Estimated by a model fitted to DFT

{"compound": "Pnma CaH2(100) on P42/mnm CoF2(100)", "method": "ML-r2SCAN+rVV10", "work of separation [J/m²]": 1.6}